Crystal, Symmetry, Functional, ρ0λ product [×10⁻¹⁶ Ω m²]
monoclinic LaYSc₂Co₄Si₄C₂, "Cm, monoclinic", ML-r²SCAN, 26
La8SnBi4Se3, R-3m, ML-r2SCAN+rVV10, 36
monoclinic V₂TaPt₂, "C2/m, monoclinic", ML-r²SCAN, 16
monoclinic Pd₂Si₂Cu₃, "C2/m, monoclinic", ML-r²SCAN, 13
Dy2Mg6Zn3, P-62m, ML-r²SCAN, 16
monoclinic BaCaIn₄CuAu₃, "C2, monoclinic", ML-r²SCAN, 19
tetragonal Zn₃In₃Ir₈, "I4mm, tetragonal", ML-r²SCAN, 18
orthorhombic Sr₂PtCu₂, "Immm, orthorhombic", ML-r²SCAN, 17